Learned estimates of DFT results for possibly hypothetical materials (not simulated directly)

crystal  space group  functional  Young's modulus [GPa]
Pt5Si2Y  Immm, #71  ML-r2SCAN meta-GGA  181